Approximate values from a learned model for possibly hypothetical materials.

According to ML-r²SCAN with HSE06 band edges, substitutional copper on the zinc site in Ga2O4Zn in Fd-3m (under the most favorable growth conditions for the defect) (remark: further charges may be stable) has a formation energy with Fermi level in mid gap of 0.77 eV.